Formula, Method, Remark, Volumetric mass density [g/cc]
non-crystalline Mg28.8Al16.9O54.2, ML-r2SCAN+rVV10, a learned potential made the glass, 2.99
amorphous Hf35Sn31Ga19In15 oxide, ML-r2SCAN+rVV10, a learned potential made the glass, 7.43
amorphous Si69Ti26P5 oxide, ML-r2SCAN+rVV10, a learned potential made the glass, 2.49
amorphous In47Zn46La7 oxide, ML-r2SCAN+rVV10, a learned potential made the glass, 6.35
non-crystalline Al24.5B18.5O42.2N14.8, ML-r2SCAN+rVV10, a learned potential made the glass, 2.70
a-FeBa (atomic ratio Fe:Ba = 59:41), ML-r²SCAN, a learned potential made the glass, 5.19
non-crystalline TaTeSeS (atomic ratio Ta:Te:Se:S = 36:10:30:24), ML-r2SCAN+rVV10, a learned potential made the glass, 7.93
non-crystalline Si30Ge2.7Mg1O66.3, ML-r2SCAN+rVV10, a learned potential made the glass, 2.36